# A fitted model's guesses (not first-principles results)

Task: estimate the ML-r²SCAN with HSE06's shift result for amorphous Sb12As19Ge9Se60 (remark: a learned potential made the glass; this method failed a lab check).
Answer: estimated Tauc gap 1.58 eV

Q: What does ML-r²SCAN with HSE06's shift give for amorphous Si39B37Al24 oxide (remark: a learned potential made the glass; this method failed a lab check)?
A: The estimated Tauc gap is 7.20 eV.

Task: estimate the ML-r²SCAN with HSE06's shift result for glassy Ge-S-Te (42 at.% S and 5 at.% Te, balance Ge) (remark: a learned potential made the glass; this method failed a lab check).
Answer: estimated Tauc gap 0.70 eV

Q: What does ML-r²SCAN with HSE06's shift give for glassy tantalum lead niobium oxide (Ta0.64Pb0.23Nb0.13O2.155) (remark: a learned potential made the glass; this method failed a lab check)?
A: The estimated Tauc gap is 4.24 eV.